Note: every value here is a machine-learned estimate of the named method's result; none was calculated or measured. Some random noise has been added.

The segregation energy (negative when the best interface site is more stable than a site inside the semiconductor) obtained with ML-r²SCAN for the Al-on-Ge substitution in the interfacial region of Ni3Ge/Ge(100) (remark: an idealized interface) is -0.69 eV.
When interstitial Co at the SiGe(110) face beneath a layer of Ni (remark: an idealized interface) is treated with ML-r²SCAN, the dopant segregation energy is -2.16 eV.
For reference, the ML-r²SCAN solute segregation energy (energy with the dopant at its preferred interface site less that with it in the semiconductor) for B occupying one Ge site located at the Ge(100)/NiSi2 (fluorite type) boundary (remark: an idealized interface) is -1.1 eV.
The ML-r²SCAN functional places the energy of segregation (dopant at the optimal interface site minus dopant in the semiconductor) for the B_Si substitutional defect at the boundary between Si(110) and a film of ScAl3 (Cu3Au type) (remark: an idealized interface) at about -1.0 eV.
As for Co at an interstitial site at the Si(100) face beneath a layer of Rh (remark: an idealized interface), the segregation energy (final minus initial energy as the dopant leaves the semiconductor interior for the best interface site) with ML-r²SCAN comes out at -1.9 eV.
For B at an interstitial site where Hf2Si meets SiGe(100) (remark: an idealized interface), the segregation energy (energy change on moving the dopant from inside the semiconductor to its most stable interface site) expected from ML-r²SCAN is -4.2 eV.
The entry for substitutional Se on the Si site located at the SiGe(110)/RhSi (FeSi type) boundary (remark: an idealized interface) records the ML-r²SCAN dopant segregation energy (best interface site relative to the semiconductor interior, negative if the interface is preferred) as about -1.6 eV.
Q: What is the ML-r²SCAN segregation energy (final minus initial energy as the dopant leaves the semiconductor interior for the best interface site) for an interface between Yb (fcc) and Si(110) containing Nb at an interstitial site (remark: an idealized interface)? A: about -1.2 eV.
ML-r²SCAN predicts the best-site segregation energy (interface minus semiconductor interior) for the Ru interstitial at the interface between Pt and Si(100) (remark: an idealized interface) to be -1.38 eV.
Note that the ML-r²SCAN interfacial segregation energy for B at an interstitial site at the interface between Ni2Si and Ge(110) (remark: an idealized interface) is -2.9 eV.
When a substitutional Al atom at the junction of Mo and Si(100) (remark: an idealized interface) is treated with ML-r²SCAN, the interface segregation energy (lowest-energy interface site minus semiconductor bulk site) is about -1.7 eV.
The ML-r²SCAN data give the segregation energy (best interface site versus semiconductor bulk, negative values favour pile-up) for B on a host lattice site at the buried interface of ReSi-covered Si(111) (remark: an idealized interface) as -0.1 eV.
